According to ML-HSE06, the (10-12) surface of CoBiSeO6 (P-31c) (from the bulk band edges) has an ionization potential (IP) of 7.75 eV. According to ML-HSE06, the (001) surface of Rb3PO4 (Pmmn) (from the bulk band edges) has an ionization potential (IP) of 4.26 eV. At the ML-HSE06 level, the (11-20) surface of Ti3UBa4B2O16 (R3m) (from the bulk band edges) shows an ionization potential (IP) of 6.49 eV. At the ML-HSE06 level, the (10-14) surface of TbTlS2 (R-3m) (from the bulk band edges) (remark: 4f levels left out) shows an ionization potential (IP) of 4.58 eV. According to ML-HSE06, the (0001) surface of Sc2SiSe5 (P63/mmc) (from the bulk band edges) has an ionization potential (IP) of 6.43 eV. At the ML-r2SCAN level, the (112) surface of GaGdO4 (P42mc) (from the bulk band edges) shows an ionization potential (IP) of 6.15 eV. According to ML-r2SCAN, the (001) surface of RuNa2O4 (Fddd) (from the bulk band edges) has an ionization potential (IP) of 5.43 eV. At the ML-HSE06 level, the (001) surface of Cu2W4O13 (P-1) (from the bulk band edges) shows an ionization potential (IP) of 7.01 eV. According to ML-HSE06, the (100) surface of Sn2Ca5P6 (Pbam) (from the bulk band edges) has an ionization potential (IP) of 3.33 eV. According to ML-HSE06, the (100) surface of Pb2UCeK4Se8 (P21) (from the bulk band edges) has an ionization potential (IP) of 4.56 eV. At the ML-r2SCAN+rVV10 level, the (10-10) surface of SrMg5P4 (P-3m1) (from the bulk band edges) shows an ionization potential (IP) of 3.92 eV. According to ML-HSE06, the (001) surface of BaAs2O5 (Pmmn) (from the bulk band edges) has an ionization potential (IP) of 6.65 eV. According to ML-HSE06, the (111) surface of HgTeO4 (C2/c) (from the bulk band edges) has an ionization potential (IP) of 8.75 eV. At the ML-r2SCAN+U level, the (130) surface of PbSn2Zn3O9 (Cmcm) (from the bulk band edges) shows an ionization potential (IP) of 6.71 eV. At the ML-HSE06 level, the (12-1) surface of Al2Mg2Ca2Te5Se2 (P1) (from the bulk band edges) shows an ionization potential (IP) of 5.99 eV. According to ML-HSE06, the (001) surface of MoLi3O4 (Pmmn) (from the bulk band edges) has an ionization potential (IP) of 4.14 eV. According to ML-r2SCAN+rVV10, the (111) surface of LuLaTe3 (Fddd) (from the bulk band edges) has an ionization potential (IP) of 5.08 eV. At the ML-HSE06 level, the (20-3) surface of AgMnP2O8 (C2/m) (from the bulk band edges) shows an ionization potential (IP) of 8.84 eV. According to ML-HSE06, the (110) surface of Ni3Li2K4O6 (I4/mmm) (from the bulk band edges) has an ionization potential (IP) of 4.78 eV. According to ML-HSE06, the (001) surface of VAuO4 (C2/c) (from the bulk band edges) has an ionization potential (IP) of 8.33 eV. According to ML-r2SCAN, the (110) surface of Ca2P2O7 (C2/m) (from the bulk band edges) has an ionization potential (IP) of 6.71 eV. At the ML-r2SCAN level, the (0001) surface of Sn15MnMg16O48 (R3) (from the bulk band edges) shows an ionization potential (IP) of 6.31 eV. At the ML-r2SCAN level, the (10-11) surface of Cd(OH)Cl (P-3m1) (from the bulk band edges) shows an ionization potential (IP) of 7.62 eV. At the ML-HSE06 level, the (110) surface of MgBeH4 (Cmcm) (from the bulk band edges) shows an ionization potential (IP) of 7.52 eV.